crystal, symmetry, theory, remark, estimated E_g [eV]
Ne63Au, R3, ML-DFT (r2SCAN), -, 0.1
Th3P4-type La3S4, -, ML-DFT (r2SCAN), -, 0.0
CuRhF5, C2/c, ML-DFT (r2SCAN), -, 0.7
CoN2F2, P-3m1, ML-r2SCAN+rVV10, -, 1.9
CaYGa4SiN7, P2/c, ML-DFT (r2SCAN), -, 2.3
Bi2CuSn6, Amm2, ML-DFT (r2SCAN), -, 0.0
Sc5Fe4Pd, P4/mmm, ML-DFT (r2SCAN), -, 0.0
TlPdF3, Pm-3m, ML-DFT (r2SCAN), -, 1.6
TaW3B4, Pm, ML-DFT (r2SCAN), -, 0.0
Pt4Sc3InO14, R-3m, ML-DFT (r2SCAN), -, 2.2
CuGeC, P-3m1, ML-DFT (r2SCAN), -, 0.0
Al16Pd16RuRh7, Cmmm, ML-DFT (r2SCAN), -, 0.0
BaCa2Pd2Zn2P4, P-3m1, ML-DFT (r2SCAN), -, 0.0
Y3AsS2, Immm, ML-DFT (r2SCAN), -, 0.0
GaCrGeO6, P4_2nm, ML-r2SCAN+U+rVV10, -, 0.2
NdTe2Se, Cmcm, ML-r2SCAN+rVV10, 4f levels left out, 0.0